Q: What does ML-r2SCAN give for NiBi2 on SiGe(110)?
A: The interface energy per unit area is 0.4 J/m2.

Task: estimate the ML-r²SCAN+rVV10 result for the (0001) surface of NaTaB3 (R-3m).
Answer: electron work function 3.6 eV

Task: estimate the ML-r2SCAN result for the (001) surface of Rb2CuAu (Cmcm).
Answer: γ_surf 0.2 J/m2

Task: estimate the ML-r²SCAN+rVV10 result for the Sb2O3(100)/In(101) interface (remark: this method failed a lab check).
Answer: W_sep 0.2 J/m2

Q: What does ML-r2SCAN give for orthorhombic Ca3 Ge7 Rh2 (#65)?
A: The E_f is -0.5 eV/atom.

Q: What does ML-r2SCAN give for neutral V_Sc in rhombohedral In2 O2 Sc1 (#166) (Sc-rich)?
A: The energy of formation is 7.7 eV.

Task: estimate the ML-r²SCAN+rVV10 result for monoclinic C6H2N6O2 (#12).
Answer: CBM effective mass 5 mₑ

Task: estimate the ML-r2SCAN result for rhombohedral Cu3 Si1 Y1 (#160).
Answer: bulk modulus K 116 GPa

Q: What does ML-HSE06+D3 give for hexagonal Se36 Ti1 W17 (#187)?
A: The estimated band gap is 0.2 eV.

Task: estimate the ML-r2SCAN result for Hf3Rh5 (C2/m).
Answer: shear modulus of elasticity 67 GPa

Q: What does ML-r2SCAN give for triclinic Ir6 Li3 Si4 Sn2 (#2)?
A: The E_f is -0.6 eV/atom.

Q: What does ML-r²SCAN+rVV10 give for a film of ZnPdF6(01-12) [R-3] on HfN(100) [Fm-3m] (remark: this method failed a lab check)?
A: The W_sep is 4.8 J/m2.